Estimated by a model fitted to DFT

With estimated r²SCAN+rVV10, we obtain for Nb4N5 (001) grown on ZrC (100) a work of separation W_sep of 2.38 J m⁻².
Calculations on Pm-3m CsCl(110) on P-3m1 Nd2O2Se(0001) with estimated r²SCAN+rVV10 yield a work of separation W_sep of 0.41 J m⁻².
Calculations on NiSb (10-10) grown on PbCl2 (001) with estimated r²SCAN+rVV10 (remark: this method failed a lab check: work of separation) yield a work of separation W_sep of 0.27 J m⁻².
With estimated r²SCAN+rVV10, we obtain for CuInSe2 (101) grown on Bi2Se3 (0001) a work of separation W_sep of 0.22 J m⁻².
With estimated r²SCAN+rVV10, we obtain for tetragonal MoO2 (100) grown on VIr3 (100) a work of separation W_sep of 3.76 J m⁻².
With estimated r²SCAN+rVV10, we obtain for PtAl (110) grown on PbBrF (001) (remark: this method failed a lab check: work of separation) a work of separation W_sep of 0.56 J m⁻².
With estimated r²SCAN+rVV10, we obtain for Pt (111) grown on Ni3Si (110) a work of separation W_sep of 4.54 J m⁻².
Calculations on MnPt (101) grown on ScPt3 (100) with estimated r²SCAN+rVV10 yield a work of separation W_sep of 3.9 J m⁻².